Estimated by a model fitted to DFT

Compound  Method  Remark  Result
Ta5N6 (0001) (P63/mcm) deposited on CaF2 (111) (Fm-3m)  estimated r²SCAN+rVV10  this method failed a lab check: work of separation  interface separation energy 1.23 J m-2
Rh(001) on NbN(001) (rock salt structure)  estimated r²SCAN+rVV10  this method has passed no lab check, and failed one on pairs that react  work of interfacial separation per unit area 3.67 J m-2
Pm-3m MgAg(111) on P-3m1 CaZn2P2(10-11)  estimated r²SCAN+rVV10  this method failed a lab check: work of separation  interface separation energy 1.18 J m-2
ZrW2 (110) (Fd-3m) deposited on Ba3In2O6 (001) (I4/mmm)  estimated r²SCAN+rVV10  this method failed a lab check: work of separation  interface separation energy 2.12 J m-2
In (110) (I4/mmm) deposited on Gd3NbO7 (010) (Cmcm)  estimated r²SCAN+rVV10  this method failed a lab check: work of separation  interface separation energy 0.76 J m-2
Pd2B (010) (Pnnm) deposited on NaMgF3 (010) (Pnma)  estimated r²SCAN+rVV10  this method failed a lab check: work of separation  interface separation energy 0.54 J m-2
Zr (0001)/YVO4 (100) interface  estimated r²SCAN+rVV10  this method failed a lab check: a work of adhesion's change between two substrates  work of interfacial separation per unit area 2.32 J m-2
P6422 TaSi2(0001) on Fm-3m K2SiF6(111)  estimated r²SCAN+rVV10  this method failed a lab check: work of separation  interface separation energy 0.36 J m-2
P-3m1 Ta2C(0001) on Pm-3m NbO(100)  estimated r²SCAN+rVV10  -  interface separation energy 4.47 J m-2
Fm-3m KI(100) on Fd-3m Lu2Ti2O7(100)  estimated r²SCAN+rVV10  -  interface separation energy 0.64 J m-2
CaAgAs (10-10) (P-62m) deposited on AgYTe2 (001) (P-421m)  estimated r²SCAN+rVV10  -  interface separation energy 1.07 J m-2
WN (0001) (P-6m2) deposited on SrBiO3 (10-1) (P21/c)  estimated r²SCAN+rVV10  this method failed a lab check: work of separation  interface separation energy 3.95 J m-2